Surrogate-model predictions

Calculations on PtSn(101̄1)/Ti₄O₅(001) with ML-estimated r2SCAN+rVV10 yield an ideal work of separation (W_sep) of 2.21 J m⁻².
With ML-estimated r2SCAN+rVV10, we obtain for TiTc(100)/NbP(101) an ideal work of separation (W_sep) of 5.4 J m⁻².
Calculations on P4/mmm NbRu(101) on R-3m Y2C(0001) with ML-estimated r2SCAN+rVV10 yield an ideal work of separation (W_sep) of 3 J m⁻².
With ML-estimated r2SCAN+rVV10, we obtain for PtGe(011)/Ga₂S₃(010) (remark: this method failed a lab check: work of separation) an ideal work of separation (W_sep) of 0.63 J m⁻².
With ML-estimated r2SCAN+rVV10, we obtain for P63mc BeO(11-20) on Pm-3m CsAu(110) an ideal work of separation (W_sep) of 0.37 J m⁻².
Calculations on rhombohedral LaAlO₃(101̄1)/cubic ZrO₂(111) with ML-estimated r2SCAN+rVV10 yield an ideal work of separation (W_sep) of 0.99 J m⁻².
With ML-estimated r2SCAN+rVV10, we obtain for C2/m Nb2Se(001) on I4/mmm Pt2Si(100) an ideal work of separation (W_sep) of 1.59 J m⁻².
Calculations on In(101)/MoN(101̄0) with ML-estimated r2SCAN+rVV10 yield an ideal work of separation (W_sep) of 1.54 J m⁻².
With ML-estimated r2SCAN+rVV10, we obtain for AlB₂(101̄1)/Tb₂O₂Te(103) (remark: this method failed a lab check: work of separation) an ideal work of separation (W_sep) of 1.23 J m⁻².
With ML-estimated r2SCAN+rVV10, we obtain for Im-3m Li(110) on Fm-3m BaF2(110) (remark: this method failed a lab check: work of separation) an ideal work of separation (W_sep) of 0.66 J m⁻².
With ML-estimated r2SCAN+rVV10, we obtain for I4/mmm NbPd3(101) on I4/mmm In(110) an ideal work of separation (W_sep) of 3.1 J m⁻².
Calculations on La(111) on Al-ended Ti2AlC(0001) (211 MAX structure) with ML-estimated r2SCAN+rVV10 (remark: this method has passed no lab check, and failed one on pairs that react) yield a separation work of 2.22 J m⁻².